Machine-learning estimates, not calculations

Crystal	Functional	Remark	Interfacial work of separation [J m-2]
Pm-3m YbIn (111) deposited on P-31c Ti6O (10-10)	ML-r2SCAN+rVV10	-	2.96
Fm-3m Ac (111) deposited on P6_3/mmc ScTe (10-10)	ML-r2SCAN+rVV10	-	1.06
R-3m PdCoO2(01-12) on P63/mmc Mg(10-10)	ML-r2SCAN+rVV10	-	2.47
Al (111)/Nb2O5 (111)	ML-r2SCAN+rVV10	this method failed a lab check: a work of adhesion's change between two substrates	1.1
P-62m TaN (11-20) deposited on Fm-3m Ir (110)	ML-r2SCAN+rVV10	-	3.03
P-3m1 HfTe2 (0001) deposited on Imm2 Cu2SnTe3 (010)	ML-r2SCAN+rVV10	-	0.24
Pbcn Mo2C (010) deposited on R-3m PdCoO2 (01-12)	ML-r2SCAN+rVV10	-	3.32
I4/mmm NbPd3(001) on Fm-3m TbAs(100)	ML-r2SCAN+rVV10	-	2.58
Fm-3m K2S (110) deposited on Ama2 Sr2SnS4 (100)	ML-r2SCAN+rVV10	-	0.57
Pm-3m LuPd(110) on Fd-3m Lu2Ti2O7(110)	ML-r2SCAN+rVV10	this method failed a lab check: work of separation	1.93
Fm-3m Al (111) deposited on P-6m2 WC (11-20)	ML-r2SCAN+rVV10	-	3.95
Pm-3m Ni3Si (111) deposited on Fd-3m SrPd2 (111)	ML-r2SCAN+rVV10	-	2.35
Fm-3m Ni(110) on I-42d CdGeAs2(110)	ML-r2SCAN+rVV10	this method failed a lab check: work of separation	2.7
Pd(111) on B2O3(01−11) (trigonal boria structure)	ML-r2SCAN+rVV10	this method failed a lab check: a work of adhesion's change between two substrates	0.48
Pm-3m ScPd3 (111) deposited on Fm-3m Cu (111)	ML-r2SCAN+rVV10	-	3.35
Pnma SrRuO3 (010) deposited on Fm-3m LaN (100)	ML-r2SCAN+rVV10	this method failed a lab check: work of separation	4.47
Pm-3m CuAu3 (100) deposited on P6_3/mmc WSe2 (0001)	ML-r2SCAN+rVV10	this method failed a lab check: work of separation	0.92
Pm-3m CoGa (110) deposited on Im-3m W (111)	ML-r2SCAN+rVV10	-	4.08
I4/mcm V5Si3 (110) deposited on P4_2/mnm SnO2 (100)	ML-r2SCAN+rVV10	this method failed a lab check: work of separation	4.15
P-6m2 WC (10-11) deposited on P6_3/mmc Tc (0001)	ML-r2SCAN+rVV10	-	4.92
Pnma YF3 (010) deposited on R-3m RbSmO2 (10-14)	ML-r2SCAN+rVV10	-	0.68
Pm-3m YPd3 (110) deposited on I-4 Zr3Te (101)	ML-r2SCAN+rVV10	-	3.13
P4/nmm PbClF(001) on Fddd Sc2Te3(001)	ML-r2SCAN+rVV10	-	0.36
Im-3m Nb(110) on Pm-3n V3Sb(111)	ML-r2SCAN+rVV10	-	4.12